Machine-learning estimates for possibly hypothetical materials (not first-principles results).

ML-r²SCAN with HSE06 band edges predicts that Mo-site Nb in monoclinic ClErMoO4 in C2/m (remark: further charges may be stable; 4f levels left out) has a (0/-1) level relative to the valence band maximum of 1.03 eV. ML-HSE06 gives a missing Sn atom in orthorhombic Ag2SSnTe2 in Cmc2_1 (remark: further charges may be stable) a (0/-1) level relative to the valence band maximum of 0.33 eV.